Estimates from a network trained on simulations for real and hypothetical materials (not calculations)

| Compound | Symmetry | System | Functional | Remark | VBM depth below vacuum [eV] |
|---|---|---|---|---|---|
| Ga16AuPd7S32 | C2/m | (010) face | ML-r2SCAN+rVV10 | - | 5.54 |
| Ge3O3N2 | Pbam | (010) face | ML-DFT-r2SCAN | - | 7.25 |
| Th2CN4 | I4/mmm | (102) face | ML-DFT-r2SCAN | - | 4.22 |
| Y2O2Se | I4/mmm | (103) face | ML-DFT-r2SCAN | - | 4.25 |
| K4NaCsP2 | R-3m | (0001) face | ML-DFT-r2SCAN | - | 1.61 |
| LiAsO3 | C2/c | (110) face | ML-DFT-r2SCAN | - | 8.12 |
| ScBiS3 | R3c | (10-14) face | ML-DFT-r2SCAN | - | 5.84 |
| Sr4SiP4 | P42/nmc | (001) face | ML-DFT-r2SCAN | - | 3.27 |
| Rb2ErReO6 | Fm-3m | (111) surface | ML-DFT-r2SCAN | 4f levels left out | 3.74 |
| Zn4Se3Te | R-3m | (02-21) face | ML-r2SCAN+rVV10 | - | 5.32 |
| In3KS5 | C2/m | (001) face | ML-r2SCAN+rVV10 | - | 4.83 |
| CuN2O6 | P21/c | (110) face | ML-r2SCAN+U | - | 7.95 |
| Pa7Al3O19 | Pm | (010) face | ML-DFT-r2SCAN | - | 3.29 |
| Hf2NaK3Te6 | Cc | (31-2) face | ML-r2SCAN+rVV10 | - | 4.49 |
| La2CaTe4 | P2/m | (111) face | ML-r2SCAN+rVV10 | - | 5.12 |
| CuAl3O5 | P21/m | (001) surface | ML-r2SCAN+rVV10 | - | 5.20 |
| NiOHF | Pnma | (100) face | ML-DFT-r2SCAN | - | 5.38 |
| CoSbS | Pca21 | (111) surface | ML-r2SCAN+rVV10 | - | 4.98 |
| CaTeO3 | Pnma | (001) face | ML-DFT-r2SCAN | - | 5.86 |
| BiAl2Sb | P-4m2 | (001) face | ML-r2SCAN+rVV10 | - | 4.96 |
| Cr2La2SrO7 | I4/mmm | (213) face | ML-DFT-r2SCAN | - | 3.56 |
| ThSiS4 | I41/acd | (001) surface | ML-DFT-r2SCAN | - | 6.44 |
| TaOF3 | Cmcm | (100) surface | ML-r2SCAN+rVV10 | - | 9.76 |
| Cd2Si2AsN3 | C2 | (30-1) face | ML-DFT-r2SCAN | - | 5.21 |
| V2Sr3O8 | P-1 | (001) face | ML-r2SCAN+U+rVV10 | - | 5.39 |
| Rb8Hf8Ag8Se21S3 | P-4m2 | (101) surface | ML-r2SCAN+rVV10 | - | 4.53 |
| SrK4At6 | R-3c | (10-10) face | ML-r2SCAN+rVV10 | - | 5.30 |
| Ti3Zr4Pb8SiSe24 | I4mm | (100) face | ML-DFT-r2SCAN | - | 5.23 |
| Na3LiFe4O12 | R-3 | (14-50) surface | ML-DFT-r2SCAN | - | 5.44 |
| As4Se4 | P21/c | (120) face | ML-DFT-r2SCAN | - | 5.45 |
| UBa2P3 | C2/m | (10-1) face | ML-DFT-r2SCAN | - | 3.51 |
| BaTiRuO6 | P312 | (2-1-12) surface | ML-DFT-r2SCAN | - | 5.75 |